Estimates, from a fitted model

For each compound: ML-estimated bulk modulus B [GPa]; ML-estimated formation enthalpy [eV/atom]; ML-estimated characteristic Debye temperature [K]
NdFeAsO0.66F0.34 94 -1.96 306
Na4NiH6 23.9 -0.23 420
ZrAsSe 104 -1.24 346
PO3 [Pm-3m] 90 -1.66 621
K2SI6 14.0 -0.64 118
SbNF2 18.4 -1.24 186
W0.96Ru0.04S2 57 -0.85 257
Ho4CoGe8C2N13 139 -0.61 444